Estimated by a model fitted to DFT

ML-estimated HSE06 predicts that the Cl_C-O_C complex in 4H-SiC has a reaction energy gain for Cl_C(+3) + O_C(+2) → Cl_C–O_C(+5) of -2.2 eV.

surrogate HSE06 gives a single Fe interstitial in the first coordination shell of one P atom in place of a host O atom in α-Al2O3 a binding energy for P_O(+1) + Fe_i(+2) → P_O–Fe_i(+3) of 0.85 eV.

estimated HSE06 predicts that a nearest-neighbor pair of interstitial nitrogen and the gallium vacancy in hexagonal GaN has a binding energy (positive if they attract) (Fermi level at the valence band's top) of 3.54 eV.

estimated HSE06 gives the V_O-Fe_i pair in monoclinic HfO2 a binding energy (attraction positive) for v_O(-1) + Fe_i(-1) → v_O–Fe_i(-2) of 1.46 eV.

ML-predicted HSE06 gives a complex of an Y_Al substitution and an extra, interstitial Cr atom in wurtzite AlN in P63mc a binding energy (positive if they attract) (Fermi level at the conduction band's bottom) of 0.72 eV.

surrogate HSE06 gives K on B's site next to O on N's site in BN in F-43m (remark: shallow levels aren't counted) a transition level above valence band (0/-1) of 1.83 eV.

ML-predicted HSE06 predicts that the Li_i defect immediately neighbouring La on the Zr sublattice in Hf0.5Zr0.5O2 in hafnia's polar orthorhombic form, with Hf and Zr in alternate (001) planes has a stabilization energy of the pair in La_Zr(+1) + Li_i(+1) → La_Zr–Li_i(+2) of 0.07 eV.

ML-estimated r2SCAN predicts that Sc migration by the vacancy mechanism in Si in Fd-3m (diamond-cubic, on Si's site, paired with a vacancy of Si, charge -1) has an activation energy for migration of 2.07 eV.